- Sr$_5$Ge$_2$Sb$_2$ (space group Cmce, orthorhombic): ML-r2SCAN+rVV10 predicted energy gap 0.13 eV
- CuGaSe$_2$ (110) with a BaSe$_3$ (001) overlayer: ML-r2SCAN+rVV10 (remark: this method failed a lab check) work of separation W$_{sep}$ 0.43 J m-2